Machine-learning estimates, not calculations

Crystal, Method, Remark, Interface separation energy [J/m^2]
rock-salt LaBi (100)/orthorhombic InI (010), ML-r2SCAN+rVV10, this method failed a lab check: work of separation, 0.7
cubic LaPt₂ (111)/orthorhombic Fe₃Al₂Si₄ (010), ML-r2SCAN+rVV10, -, 3.1
I4/mmm Pt2Si(112) on Cmc21 HfGeTe4(010), ML-r2SCAN+rVV10, this method failed a lab check: work of separation, 0.9
F-43m SiGe(110) on R-3m Bi2Te2Se(0001), ML-r2SCAN+rVV10, -, 0.4
Fm-3m Fe3Al(111) on P-3m1 La2O3(0001), ML-r2SCAN+rVV10, this method failed a lab check: work of separation, 2.4
Fm-3m DyH2(111) on Pnnm Bi2O2S(110), ML-r2SCAN+rVV10, this method failed a lab check: work of separation, 1.6
tetragonal Ba₃SiO₅ (001)/orthorhombic Ca₂Si (001), ML-r2SCAN+rVV10, -, 0.7
Fm-3m TiC(100) on Cmcm BaZnOS(010), ML-r2SCAN+rVV10, this method failed a lab check: work of separation, 0.4
cubic YSe (100)/bcc V (100), ML-r2SCAN+rVV10, -, 1.9
bcc Na (100)/tetragonal Ta₂B (001), ML-r2SCAN+rVV10, -, 1.2
cubic SrPd₂ (100)/monoclinic Al₂O₃ (100), ML-r2SCAN+rVV10, this method failed a lab check: work of separation, 0.8
P-6m2 WC(11-20) on P63/mmc Zr3Al3C5(0001), ML-r2SCAN+rVV10, -, 3.6
tetragonal FeNi (101)/MoSi2-type TaNi₂ (001), ML-r2SCAN+rVV10, -, 4.3
cubic PtSn₂ (111)/fluorite-type PrH₂ (110), ML-r2SCAN+rVV10, -, 1.4
zircon-type GdVO₄ (110)/hexagonal NaO (0001), ML-r2SCAN+rVV10, -, 1
fcc Pb (100)/hexagonal Nb₂GaC (0001), ML-r2SCAN+rVV10, -, 2.6
cubic ZnS (110)/half-Heusler NdPdBi (110), ML-r2SCAN+rVV10, -, 0.9
orthorhombic NiSi (011)/orthorhombic Fe₃C (010), ML-r2SCAN+rVV10, -, 3.6
trigonal TiTe₂ (0001)/hexagonal Ti₅Si₃ (0001), ML-r2SCAN+rVV10, -, 1.7
tetragonal BaTe₂ (101)/cubic BaO (100), ML-r2SCAN+rVV10, -, 0.6
L21 Co₂FeAl (100)/rhombohedral LaAlO₃ (011̄2), ML-r2SCAN+rVV10, this method failed a lab check: work of separation, 1.3
L12 CuAu₃ (110)/tetragonal AgLaOS (001), ML-r2SCAN+rVV10, this method failed a lab check: work of separation, 1.9
hexagonal Nb₄AlC₃ (0001)/cubic BaF₂ (111), ML-r2SCAN+rVV10, this method failed a lab check: work of separation, 0.8
cubic YMg (100)/tetragonal Ta₂Se (001), ML-r2SCAN+rVV10, -, 1.7